All values below are estimates from a machine-learned model of what the named method would give, not calculations or measurements. Some random noise has been added.

The ML-predicted HSE06 pair binding energy (neutral charge states, negative if unbound) for the B_i defect in the first coordination shell of N at an interstitial site in In2O3 (Ia-3) is 3.26 eV.
The ML-predicted HSE06 data give the binding energy (cost of moving the two defects far apart, all species neutral) for the Ni_i defect immediately neighbouring substitutional Li on the Zn site in wurtzite ZnO as 2.7 eV.
The ML-predicted r2SCAN+rVV10 relaxed separation work for the Cd(0001)/lithium niobate-type LiTaO3(11-20) junction incorporating P at a coverage of 0.36 ML (remark: this method failed a lab check: a work of adhesion's change between two substrates) is 0.5 J/m2.
The ML-predicted HSE06 data give the incremental binding energy (separate cluster and interstitial minus the combined complex, all neutral) for the Co interstitial bound to a vacancy whose nearest neighbours include three Se in Ge (Fd-3m) as 1.9 eV.
With the ML-predicted HSE06 functional, the pair stabilization energy (energy saved by combining two neutral defects into a neutral complex) for S at an interstitial site next to an extra Li atom between lattice sites in α-quartz SiO2 works out to 3.8 eV.
Next is the Cr_Si substitutional defect next to Li substituting for Ge in SiGe (F-43m), where ML-predicted HSE06 puts the neutral-pair binding energy at about 2.3 eV.
ML-predicted r2SCAN predicts the solute segregation energy (energy with the dopant at its preferred interface site less that with it in the semiconductor) for a single Zr interstitial at the interface of Si(110) with an overlayer of VN (remark: an idealized interface) to be -2.6 eV.
For a system consisting of the As_Ge substitutional defect at the Ir2Si (Co2Si type)/Ge(001) interface (remark: an idealized interface), the ML-predicted r2SCAN segregation energy (dopant energy at the best interface site minus that inside the semiconductor) is -1.2 eV.
Note on Ga substituting for In paired with an interstitial W atom at nearest-neighbour distance in In2O3: neutral binding energy (referenced to the two isolated neutral defects, positive if pairing is favoured) with ML-predicted HSE06 is 1.44 eV.
We report the ML-predicted HSE06 neutral complex binding energy for the In_Si substitutional defect adjacent to Sn substituting for Si in silicon as -0.1 eV.
Method: ML-predicted r2SCAN; property: best-site segregation energy (interface minus semiconductor interior); structure: interstitial Li where Co meets Si(001) (remark: an idealized interface); value: about -1.04 eV.
What does ML-predicted r2SCAN give for the best-site segregation energy of the La (fcc)/Si(001) interface with Mn at an interstitial site (remark: an idealized interface)? about -1.7 eV.
In ML-predicted r2SCAN+rVV10, the work of separation (relaxed separated slabs minus the joined interface, per unit area, with the impurity on its preferred side) associated with the Cd(0001)/MoSi2(110) (molybdenum disilicide structure) interface with N at 0.57 monolayer coverage (remark: this method has passed no lab check, and failed one on pairs that react) is about 1.0 J/m2.
We consider C on the Si sublattice at the Er2Pt (relaxed from COD 1524412)/Si(001) interface (remark: an idealized interface), for which the ML-predicted r2SCAN segregation energy (dopant energy at the best interface site minus that inside the semiconductor) is -1.4 eV.
[ML-predicted r2SCAN] The work of separation (relaxed, with the impurity staying on whichever surface gives the lower energy) for Ni(001) deposited over Ti at a dose of 6.4e14 cm^-2 on Mg-ended KMgF3(001) (cubic perovskite structure) (remark: not checked against measurements) is about 0.96 J/m2.
For the pair binding strength (energy by which the neutral pair lies below its separate neutral constituents) for a single O interstitial adjacent to Bi on a host lattice site in silicon, the ML-predicted HSE06 value is about 0.70 eV.
